Properties predicted by machine learning for known or invented materials:

compound & space group & system & theory & activation barrier for hopping [eV] \\
\hline
W$_{19}$S$_{36}$ & R3, #146 & diffusion of interstitial tungsten, ion charge: 2, path: the easiest & ML-HSE06 on a learned potential's paths & 1.3 \\
zinc-blende MgTe & - & migration of the tellurium vacancy, ion charge: -2, path: the easiest & ML-r2SCAN on a learned potential's paths & 1.3 \\